# Learned estimates of DFT results for possibly hypothetical materials

ML-r2SCAN meta-GGA run on Ru5Rh (Amm2, no. 38) finished: spin polarisation of the current = 1 %
ML-r2SCAN meta-GGA run on Mg8Pd2Ag (C2/m, no. 12), neutral Mg-site vacancy, Mg-rich limit finished: total magnetic moment change ΔM = 0.00 μB
ML-r2SCAN meta-GGA run on Ca3Rh2Nb3 (Cmcm, no. 63) finished: reflectance at 633 nm = 52.7 %
ML-r2SCAN shifted to the HSE06 gap run on CoMnCr4O8 (F-43m, no. 216) finished: optical absorption coefficient for vertical transitions at a wavelength of 589 nm = 0.0 per μm
ML-r2SCAN meta-GGA run on Ca2ZrGa3 (P63/mmc) finished: smallest principal value of unscreened ħω_p = 2.48 eV
ML-r2SCAN+rVV10 run on C6H4Cl3N (P21) finished: estimated minimum direct band gap = 3.58 eV
ML-r2SCAN+rVV10 run on film of marcasite-type copper diselenide (010) on tetragonal Zr5Te4(110) finished: shortest interatomic distance across the interface = 2.62 Å
ML-r2SCAN shifted to the HSE06 gap with spin–orbit coupling run on Bi4SnSe7 (P2_1/m, no. 11) finished: optical anisotropy Δn in the long-wavelength limit = 0.49
ML-r2SCAN+rVV10 run on ordered LiIn0.5Ga0.5TeSe (P2_1, no. 4), at 300 kelvin finished: CV per unit volume = 1.39 MJ/(m³ K)
ML-r2SCAN meta-GGA run on In7CoNi4Pd10Pt14 (P2/m, no. 10) finished: visible transmittance T_vis at a film thickness of 10 nm = 22.5 %
ML-r2SCAN+rVV10 shifted to the HSE06 gap run on C4H4Mo2N2O6 (Pbca) finished: birefringence Δn at 589 nm = 0.245
ML-r2SCAN meta-GGA run on Mg2Ir4Ga3Ge (P-4m2, no. 115) finished: cohesive energy Ec = 4.87 eV atom⁻¹
ML-r2SCAN+rVV10 run on Ba3Sc2P4 (C2/c, no. 15) finished: hole DOS effective mass = 1.61 m0
ML-r2SCAN+U run on Sb2FeMoO6 (C2/m, no. 12) finished: largest local moment = 3.54 μB
ML-HSE06 hybrid DFT run on Rb2GeSbSe3Br7 (C2/c, no. 15) finished: refractive index n = 2.10
ML-r2SCAN+rVV10 shifted to the HSE06 gap run on Cs2KSbBr6 (P-1, no. 2) finished: optical absorption edge at 1 μm⁻¹ (direct transitions only) = 3.67 eV